Ba3Mg3Ni6Se4S8 (Cm) was studied in ML-r²SCAN shifted to the HSE06 gap, where its onset of direct absorption at 10 per μm equals 2.3 eV.
Within ML-r²SCAN shifted to the HSE06 gap, Mg4Si3WN8 (Pc) is found to have an onset of direct absorption at 10 per μm of 3.0 eV.
cryolite (sodium hexafluoroaluminate) was studied in ML-r²SCAN shifted to the HSE06 gap, where its onset of direct absorption at 10 per μm equals 10.3 eV.
the sodium magnesium cerium chloride Na2MgCeCl8 (P2/m) was studied in ML-r²SCAN+rVV10 shifted to the HSE06 gap, where its onset of direct absorption at 10 per μm equals 3.0 eV.